Learned estimates of DFT results for possibly hypothetical materials (not first-principles results):

With ML-HSE, we obtain for NbSbO4 in Pnna an electronic polarisability of 11.5 Å³ per formula unit. Calculations on Na2ZnGeTe4 in I-4 with ML-r2SCAN and r2SCAN+rVV10 yield an electronic polarisability of 39.9 Å³ per formula unit. With ML-HSE, we obtain for Rb2Pt3Se4 in Ibam an electronic polarisability of 36.7 Å³ per formula unit. Calculations on Ca2PO3N in Cmc21 with ML-r²SCAN yield an electronic polarisability of 8.8 Å³ per formula unit.